Approximate values from a learned model for materials that may not exist (not first-principles results).

Calculations on MnGaAgBiTe4 (space group P21/m) with ML-r²SCAN+rVV10 yield a modulus of rigidity of 12.3 GPa.
Calculations on orthorhombic Na<sub>2</sub>Zn<sub>2</sub>SO<sub>6</sub> (space group C222<sub>1</sub>) with ML-DFT-r2SCAN yield a modulus of rigidity of 24.3 GPa.
With ML-DFT-r2SCAN, we obtain for cubic Ti<sub>3</sub>TaN (space group Pm-3m) a modulus of rigidity of 99 GPa.
With ML-DFT-r2SCAN, we obtain for Mg3Y3Ca2 (space group P2/m) a modulus of rigidity of 18.0 GPa.